Rough figures, taken from calculations and perturbed at random

We ran approximate HSE06 on La in place of one Hf atom paired with a H atom at an interstitial site in polar orthorhombic HfO2 and found that its +1/0 level relative to the VBM is 0.7 eV.